Machine-learning estimates (not simulated directly).

According to ML-DD-RSH-CAM, Cl on O's site in MgSn(BO3)2 [R-3] (remark: further charges may be stable) has a charge-state transition level (+/0) referenced to the VBM of 6.41 eV.